Machine-learning estimates for real and hypothetical materials

RbPuP2S7 (P-1) / ML-r2SCAN shifted to the HSE06 gap / optical absorption edge at 10 μm⁻¹ (direct transitions only): 4.64 eV